Machine-learning estimates for materials that may not exist (not first-principles results):

Formula & Space group & Functional & Remark & Result \\
\hline
La2Ni4SiAs3 & P-4m2 & ML-DFT (r2SCAN) & - & energy of formation -0.9 eV per atom \\
Ni(111) on MoB(112) (α-MoB structure) & - & ML-r2SCAN+rVV10 & this method failed a lab check & work of separation 4.5 J/m² \\
amorphous gallium-germanium-tellurium-selenium (21 at.% Ga, 37 at.% Ge, 16 at.% Te and 26 at.% Se) & - & ML-r2SCAN+rVV10 & a learned potential made the glass & Young's modulus 44 GPa \\
Ni$_2$SrBr$_2$O$_8$ & Imm2 & ML-r2SCAN+U, with HSE06's ε∞ & - & static permittivity 8 \\
Ta(110)/Bi$_2$GeO$_5$(110) interface & - & ML-r2SCAN+rVV10 with HSE06 band edges & this method failed a lab check & electron barrier 0.5 eV \\
Pd$_2$Mn$_2$As & P4/mmm & ML-r2SCAN+rVV10 & - & bulk modulus 122 GPa \\
BaTeSe$_3$ & I$\bar{4}$2m & ML-DFT (r2SCAN) & - & estimated band gap 1.0 eV \\
In$_x$Ga$_{1-x}$As (x = 0.875)/Zn$_{0.125}$Mg$_{0.875}$S$_{0.0625}$Se$_{0.9375}$ interface grown on InAs(001) & - & ML-HSE06 + SOC & this method failed a lab check & electron barrier from the first layer into the second 1.3 eV \\